Estimates for ideal, clean interfaces

Q: What does ML-r2SCAN+rVV10 give for SrVO3(110) with an Au(001) overlayer (remark: this method has passed no lab check, and failed one on pairs that react)?
A: The work of separation is 0.85 J m-2.

Q: What does ML-r2SCAN+rVV10 give for L12 NbRh3(100) grown on tetragonal BaTiO3(100) (remark: this method failed a lab check: work of separation)?
A: The work of separation is 3.38 J m-2.

Task: estimate the ML-r2SCAN+rVV10 result for tetragonal AgAlSe2(101) grown on orthorhombic KAuO2(010).
Answer: work of separation 0.29 J m-2

Task: estimate the ML-r2SCAN+rVV10 result for CsCl-type LiTl(110) grown on monoclinic Nb6C5(11-1).
Answer: work of separation 2.02 J m-2